Estimates from a network trained on simulations for materials that may not exist.

When Zr4GeSi3 (P21/m) is calculated with ML-r²SCAN, the electrical resistivity at 300 K is 22.3 uOhm cm.
When MnCr₄Fe₃B₈ (P4/mmm, tetragonal) is calculated with ML-GGA-PBEsol, the electrical resistivity at 300 K is 42.8 uOhm cm.
We ran ML-r²SCAN on La₄RuIn₁₂ (Im3̄m, cubic) and found that its electrical resistivity at 300 K is 37.4 uOhm cm.
When ScIn2Te2Ir (C2) is calculated with ML-r²SCAN, the electrical resistivity at 300 K is 103 uOhm cm.
We ran ML-r²SCAN on Ba₃Ca₃GePd₂ (I4/mmm, tetragonal) and found that its electrical resistivity at 300 K is 84 uOhm cm.
We ran ML-PBEsol + SOC on Hf₂Al (P3̄m1, trigonal) and found that its electrical resistivity at 300 K is 43.0 uOhm cm.
When V₃MgN₂ (Pm, monoclinic) is calculated with ML-r²SCAN, the electrical resistivity at 300 K is 41.5 uOhm cm.
When Sr₃PdGe₃ (C2/m, monoclinic) is calculated with ML-r²SCAN, the electrical resistivity at 300 K is 62 uOhm cm.